Approximate values from a learned model for materials that may not exist (not calculations):

When amorphous Bi38Ti33Nb29 oxide is calculated with ML-r2SCAN+rVV10 (remark: a learned potential made the glass), the tensile modulus is 74 GPa.
When Au3 Sr2 (010) [Cmce] is calculated with ML-RPBE, the O adsorption energy (RPBE) is -0.45 eV.
We ran ML-r2SCAN+rVV10 on a-Si–Zr–Ti–Y–O (18.5 at.% Si, 11.7 at.% Zr, 2 at.% Ti, 1.3 at.% Y and 66.4 at.% O) (remark: a learned potential made the glass) and found that its ρ is 3.49 g/cm^3.
When a neutral C vacancy defect in ditantalum carbide [Pbcn] (C-rich) is calculated with ML-r2SCAN meta-GGA, the E_form is 2.98 eV.
When Al3Sc (111) in contact with HfO2 (110) (polar orthorhombic hafnia type) is calculated with ML-r2SCAN+rVV10 with HSE06 band edges, the n-type Schottky barrier height is 1.97 eV.
When Nb1 Si2 Ti1 Zr1 (102) [I-4] is calculated with ML-r2SCAN meta-GGA, the work function Φ is 3.97 eV.
When amorphous SiO2/HfO2 with a mixed-oxide dipole layer (50% Tm, 50% Pr) is calculated with ML-r2SCAN meta-GGA (remark: a learned potential made the glass; this method failed a lab check; the HfO2 is largely crystalline), the gate threshold voltage shift is -0.440 V.
When Cr3 Ti1 [I4/mmm] is calculated with ML-r2SCAN meta-GGA, the modulus of rigidity (G) is 68 GPa.
We ran ML-r2SCAN meta-GGA on Au2 Hg3 Sr1 [P6/mmm] and found that its predicted band gap Eg is 0.00 eV.
We ran ML-r2SCAN meta-GGA on a-SiN0.389 (3.190 g/cc) (remark: a learned potential made the glass) and found that its low-frequency dielectric constant is 16.3.
We ran ML-r2SCAN meta-GGA on a neutral Y vacancy defect in yttrium(III) fluoride [Pnma] (Y-rich) and found that its E_form is 16.49 eV.
We ran ML-r2SCAN meta-GGA on a LaPd5/AlGaAs2 (001) Schottky contact and found that its energy per unit interface area is -0.10 J/m².
When Rb3KAg2H6 [P-3m1] is calculated with ML-r2SCAN meta-GGA, the conduction-band effective mass is 0.68 m_e.
We ran ML-HSE06 hybrid DFT on Mo1 O5 Y2 (110) [I4] (from the bulk band edges) and found that its ionization potential is 4.48 eV.
When In (101) in contact with β-YF3-structured YF3 (010) is calculated with ML-r2SCAN+rVV10 with HSE06 band edges, the n-type Schottky barrier height is 3.39 eV.
When Re3Ta on a-ZrO2 is calculated with ML-r2SCAN meta-GGA (remark: a learned potential made the glass; this method failed a lab check), the EWF is 4.10 eV.